Output of a DFT surrogate (not first-principles results)

[ML-r2SCAN, quasi-harmonic to first order] V5Al3Li2BO12 (P2_1/c): α_V/3 at 300 K (r2SCAN) = 8.2 10⁻⁶/K
[ML-r2SCAN, quasi-harmonic to first order] Pa7FeNi8O16 (P4/mmm): α_V/3 at 300 K (r2SCAN) = 8.2 10⁻⁶/K
[ML-r2SCAN meta-GGA] Zr5Si3 (P63/mcm): mean linear CTE at 300 K = 7.1 10⁻⁶/K
[ML-r2SCAN, quasi-harmonic to first order] NbZr3C4 (Pm-3m): α_V/3 at 300 K (r2SCAN) = 6.2 10⁻⁶/K
[ML-r2SCAN, quasi-harmonic to first order] Al6Ga6MgSm4 (Im-3m): α_V/3 at 300 K (r2SCAN) = 15.2 10⁻⁶/K
[ML-r2SCAN+rVV10, quasi-harmonic to first order] Ir3CoLa8 (R-3m): α_V/3 at 300 K (r2SCAN) = 9.1 10⁻⁶/K
[ML-r2SCAN meta-GGA] Al3Na (P4/mmm): mean linear CTE at 300 K = 23.9 10⁻⁶/K
[ML-r2SCAN meta-GGA] Rh20La3Ba (P-3m1): mean linear CTE at 300 K = 9.6 10⁻⁶/K
[ML-r2SCAN meta-GGA] MoLa6O12 (P31c): mean linear CTE at 300 K = 10.0 10⁻⁶/K
[ML-r2SCAN, quasi-harmonic to first order] ZrGeP2 (I-42d): α_V/3 at 300 K (r2SCAN) = 8.7 10⁻⁶/K
[ML-r2SCAN, quasi-harmonic to first order] Rh3Mg4Y9C2 (Fm-3m): α_V/3 at 300 K (r2SCAN) = 10.6 10⁻⁶/K
[ML-r2SCAN meta-GGA] FePt3 (Pm-3m): mean linear CTE at 300 K = 9.9 10⁻⁶/K
[ML-r2SCAN meta-GGA] TcZn2Ba3N2 (P6_3/mmc): mean linear CTE at 300 K = 15.5 10⁻⁶/K
[ML-r2SCAN, quasi-harmonic to first order] NiCo3B4 (Pm): α_V/3 at 300 K (r2SCAN) = 8.4 10⁻⁶/K
[ML-r2SCAN meta-GGA] GaIn3ZnSb3AsSe (R3m): mean linear CTE at 300 K = 7.2 10⁻⁶/K
[ML-r2SCAN, quasi-harmonic to first order] Al8Ge15As9 (P-4m2): α_V/3 at 300 K (r2SCAN) = 5.2 10⁻⁶/K
[ML-r2SCAN, quasi-harmonic to first order] DyFeB (P4/nmm): α_V/3 at 300 K (r2SCAN) = 8.7 10⁻⁶/K
[ML-r2SCAN meta-GGA] MgGe2 (I4_1/amd): mean linear CTE at 300 K = 16.0 10⁻⁶/K
[ML-r2SCAN, quasi-harmonic to first order] GaRh4As3 (Imm2): α_V/3 at 300 K (r2SCAN) = 9.4 10⁻⁶/K
[ML-r2SCAN meta-GGA] ordered HgTe0.125Se0.875 (F-43m): mean linear CTE at 300 K = 5.3 10⁻⁶/K
[ML-r2SCAN, quasi-harmonic to first order] CaRuO4 (I41/a): α_V/3 at 300 K (r2SCAN) = 9.4 10⁻⁶/K
[ML-r2SCAN, quasi-harmonic to first order] BiGd3O6 (Cmc2_1): α_V/3 at 300 K (r2SCAN) = 9.3 10⁻⁶/K
[ML-r2SCAN meta-GGA] Fe2CaSi2 (Fd-3m): mean linear CTE at 300 K = 10.9 10⁻⁶/K
[ML-r2SCAN+rVV10] Ga4Sb2AsP (P-43m): mean linear CTE at 300 K = 6.5 10⁻⁶/K
[ML-r2SCAN+rVV10] MgB2S4 (P2_1/c): mean linear CTE at 300 K = 9.9 10⁻⁶/K
[ML-r2SCAN meta-GGA] RuOsFe2Al2 (Cc): mean linear CTE at 300 K = 7.6 10⁻⁶/K
[ML-r2SCAN meta-GGA] V2Ta4Mg9O24 (R-3): mean linear CTE at 300 K = 9.1 10⁻⁶/K
[ML-r2SCAN, quasi-harmonic to first order] Na4GeO4 (P-1): α_V/3 at 300 K (r2SCAN) = 18.9 10⁻⁶/K
[ML-r2SCAN, quasi-harmonic to first order] Ac3Au3Ge4 (I-43d): α_V/3 at 300 K (r2SCAN) = 16.0 10⁻⁶/K
[ML-r2SCAN, quasi-harmonic to first order] LiGe (I4_1/amd): α_V/3 at 300 K (r2SCAN) = 28.4 10⁻⁶/K
[ML-r2SCAN, quasi-harmonic to first order] V3Zr2Sc (P2_1/c): α_V/3 at 300 K (r2SCAN) = 8.9 10⁻⁶/K
[ML-r2SCAN, quasi-harmonic to first order] MgBaSi (P4/nmm): α_V/3 at 300 K (r2SCAN) = 15.4 10⁻⁶/K